* Mg7Zr9GaCu3Ni28 (space group F-43m): ML-r2SCAN TMF 25.9 K